None of the values below was calculated or measured; each is a machine-learned estimate of what the named method would yield. Some random noise has been added.

Estimated HSE puts the binding energy (positive if they attract) (between neutral defects) for the (Ni<sub>i</sub>–As<sub>O</sub>) defect complex in o-HfO<sub>2</sub> (Pca2<sub>1</sub>) at 4.0 eV.
The estimated HSE value of the binding energy E_b (positive means attraction) for neutral defects for the Pd_{Hf}–W_{i} center in monoclinic hafnium(IV) oxide (P2_1/c) is 6.97 eV.
For the relaxed work of separation of an interface holding 7.9e14 atoms/cm² of Cr between Co(0001) and rock salt-structured LiF(001) (remark: not checked against measurements), estimated r²SCAN yields 1.0 J m-2.
The impurity-modified work of separation that estimated r²SCAN assigns to rhombohedral perovskite-structured LaAlO3(11-20) covered first with Cl at 0.33 monolayer coverage and then with TiN(001) (remark: not checked against measurements) is 0.2 J m-2.
The estimated r2SCAN+rVV10 relaxed work of adhesion for the Cr(110)/CrB-structured NbB(111) junction incorporating 4.9 atoms of S per square nanometre (remark: this method has passed no lab check, and failed one on pairs that react) is 1.9 J m-2.
Using estimated r²SCAN, we find that the segregation energy (dopant energy at the best interface site minus that inside the semiconductor) for interstitial Ta sitting between the Dy2O3 film and the SiGe(100) surface (remark: an idealized interface; a learned potential made the glass) is -7.22 eV.
For the binding energy (positive if they attract) (between neutral defects) for the Nb_{i}-Ti_{i} associate in antiferrodistortive strontium titanate, the estimated HSE value is 1.4 eV.
We consider Hf (hcp) on Ge(110) with the Zr_i defect at the interface (remark: an idealized interface), for which the estimated r²SCAN dopant segregation energy (positive if the dopant prefers the semiconductor interior to every interface site) is -3.1 eV.
With exchange and correlation described by estimated HSE, the Eb (neutral pair from neutral constituents, energy cost of separating the pair) for a complex of substitutional Re and interstitial Co (Re_Si–Co_i) in silicon is about 2.0 eV.
Evaluating the binding energy (positive if they attract) (between neutral defects) for the complex formed by W incorporated on the In sublattice and an interstitial B atom in zinc-blende indium phosphide with estimated HSE gives 1.87 eV.
With the estimated r2SCAN+rVV10 functional, the work of separation (relaxed separated slabs minus the joined interface, per unit area, with the impurity on its preferred side) for an overlayer of AgMg(110) on orthorhombic perovskite-structured LaScO3(100) with Cl at a dose of 3.3e14 cm^-2 at the buried interface (remark: this method failed a lab check: a work of adhesion's change between two substrates) works out to about 0.9 J m-2.
For reference, the estimated r2SCAN+rVV10 relaxed separation work (lower of the values for leaving the impurity on the film or on the substrate) for In(101) in contact with rock salt-structured SrO(001) across an interface containing a sheet density of 3.4e14 Cl atoms per cm² (remark: this method failed a lab check: a work of adhesion's change between two substrates) is 0.95 J m-2.
The value we adopt for the estimated r²SCAN relaxed work of separation (impurity left on the energetically preferred surface) of the interface between K(110) and TiAl-terminated antiperovskite-structured Ti3AlC(001) containing 8.7 atoms/nm² of C (remark: not checked against measurements) is 0.3 J m-2.
With exchange and correlation described by estimated HSE, the pairing energy (neutral pair from neutral constituents, positive = bound) for a pair made of substitutional iron and substitutional gold (Fe_Ge–Au_Ge) in α-Ge is -0.1 eV.
The estimated r²SCAN segregation energy (best interface site versus semiconductor bulk, negative values favour pile-up) for Te on the Ge sublattice at the GdSi/Ge(110) interface (remark: an idealized interface) is -4.1 eV.
At the estimated r²SCAN level, the solute segregation energy (energy with the dopant at its preferred interface site less that with it in the semiconductor) for the Fe interstitial sitting between the NiB film and the Si(100) surface (remark: an idealized interface) is -1.9 eV.
